{"formula": "ordered In0.75Ga0.25Sb", "sg": "P-43m", "xc": "ML-r2SCAN+rVV10", "mean linear CTE at 300 K [ppm/K]": 6}